Machine-learning estimates (not simulated directly):

According to ML-r²SCAN+rVV10 with HSE06 band edges, a F-for-Se substitution (FSe) in HfSe2 (P-3m1) (under the most favorable growth conditions for the defect) (remark: further charges may be stable) has a formation energy with Fermi level in mid gap of 0.47 eV.
According to ML-r²SCAN with HSE06 band edges, a Cl-for-Se substitution (ClSe) in AlAsSe4 (Pbcn) (under the most favorable growth conditions for the defect) (remark: further charges may be stable) has a formation energy with Fermi level in mid gap of 1.04 eV.
At the ML-r²SCAN with HSE06 band edges level, Cl on O's site in AlTaO4 (C2/m) (in the growth that favours it most) (remark: further charges may be stable) shows a formation energy with Fermi level in mid gap of 0.69 eV.
At the ML-r²SCAN with HSE06 band edges level, Zr on Cu's site in CuZr2O5 (I4/m) (in the growth that favours it most) (remark: further charges may be stable) shows a formation energy with Fermi level in mid gap of 0.97 eV.
At the ML-r²SCAN+rVV10 with HSE06 band edges level, an O-for-Sb substitution (OSb) in ordered Ga0.75Al0.25Sb (P-43m) (under the most favorable growth conditions for the defect) (remark: further charges may be stable) shows a formation energy with Fermi level in mid gap of 3.88 eV.
According to ML-r²SCAN+rVV10 with HSE06 band edges, a native Ge interstitial (Ge_i) in GeO2 (I41/acd) (under the most favorable growth conditions for the defect) (remark: further charges may be stable) has a formation energy with Fermi level in mid gap of 1.71 eV.
At the ML-r²SCAN with HSE06 band edges level, a Mg vacancy (VMg) in ordered MgGeAs0.5P1.5 (C2) (under the most favorable growth conditions for the defect) (remark: further charges may be stable) shows a formation energy with Fermi level in mid gap of 2.13 eV.
At the ML model of the study of a defect (r²SCAN+rVV10, against HSE06's band edges) level, a La interstitial defect (La_i) in Mn2Sc2SiO12 (P-1) (remark: further charges may be stable) shows a defect's formation energy in mid-gap, under the growth that favours it of 2.34 eV.
At the ML model of the study of a defect (r²SCAN, against HSE06's band edges) level, Mg on Y's site in Y3TaO7 (C2221) (remark: further charges may be stable) shows a defect's formation energy in mid-gap, under the growth that favours it of 0.26 eV.
At the ML model of the study of a defect (r²SCAN, against HSE06's band edges, with one trapped carrier's self-interaction removed) level, a Cs-for-Cd substitution (CsCd) in Cd2PI (Pna21) (remark: further charges may be stable) shows a defect's formation energy in mid-gap, under the growth that favours it of 2.35 eV.
According to ML-r²SCAN with HSE06 band edges, a Cs-on-P antisite (CsP) in Cs6Ni3Sb2P4 (Cmcm) (under the most favorable growth conditions for the defect) (remark: further charges may be stable) has a formation energy with Fermi level in mid gap of 2.54 eV.
According to ML-r²SCAN with HSE06 band edges, an O vacancy (VO) in MgAl2O4 (Imma) (under the most favorable growth conditions for the defect) (remark: further charges may be stable) has a formation energy with Fermi level in mid gap of 1.39 eV.
According to an ML model of the study of a defect (r²SCAN, against HSE06's band edges), a Ge-for-O substitution (GeO) in BiAlSO6 (Pna21) (remark: further charges may be stable) has a defect's formation energy in mid-gap, under the growth that favours it of 5.36 eV.
At the ML-r²SCAN with HSE06 band edges level, a Na-for-Cd substitution (NaCd) in ordered Cd0.2Zn0.8Se (R3m) (under the most favorable growth conditions for the defect) (remark: further charges may be stable) shows a formation energy with Fermi level in mid gap of 0.35 eV.
According to ML-r²SCAN with HSE06 band edges, C on P's site in AlSiP3 (Pnma) (in the growth that favours it most) (remark: further charges may be stable) has a formation energy with Fermi level in mid gap of 1.90 eV.
According to ML-r²SCAN with HSE06 band edges, a N-for-S substitution (NS) in SrB2S4 (P21/c) (under the most favorable growth conditions for the defect) (remark: further charges may be stable) has a formation energy with Fermi level in mid gap of 1.49 eV.
At the ML model of the study of a defect (r²SCAN, against HSE06's band edges) level, a Ru-for-Cu substitution (RuCu) in Cu2ZnGeS4 (I-42m) (remark: further charges may be stable) shows a defect's formation energy in mid-gap, under the growth that favours it of 2.79 eV.
According to ML-r²SCAN with HSE06 band edges, a Cr-for-Pt substitution (CrPt) in PtS2 (P21/c) (under the most favorable growth conditions for the defect) (remark: further charges may be stable) has a formation energy with Fermi level in mid gap of 0.69 eV.
According to ML-r²SCAN+rVV10 with HSE06 band edges, Mg on Cu's site in CuSbSe2 (Pnma) (in the growth that favours it most) (remark: further charges may be stable) has a formation energy with Fermi level in mid gap of 0.73 eV.
At the ML-r²SCAN with HSE06 band edges level, an O vacancy (VO) in Lu6Ge4O17 (P2/c) (under the most favorable growth conditions for the defect) (remark: further charges may be stable) shows a formation energy with Fermi level in mid gap of 0.81 eV.
According to ML-r²SCAN with HSE06 band edges, a Ta-for-Ti substitution (TaTi) in TiGeO4 (Cmmm) (under the most favorable growth conditions for the defect) (remark: further charges may be stable) has a formation energy with Fermi level in mid gap of -0.90 eV.
According to ML-r²SCAN with HSE06 band edges, an O vacancy (Vac_O) in palmierite-type Sr3(VO4)2 (under the most favorable growth conditions for the defect) (remark: further charges may be stable) has a formation energy with Fermi level in mid gap of -0.69 eV.
According to ML-r²SCAN+rVV10 with HSE06 band edges, a Ge-on-N antisite (GeN) in Sr2AlGeN (P21/m) (under the most favorable growth conditions for the defect) (remark: further charges may be stable) has a formation energy with Fermi level in mid gap of 2.72 eV.
At the ML-r²SCAN+rVV10 with HSE06 band edges level, a Sn-for-Te substitution (SnTe) in GaTe (C2/m) (under the most favorable growth conditions for the defect) (remark: further charges may be stable) shows a formation energy with Fermi level in mid gap of 1.24 eV.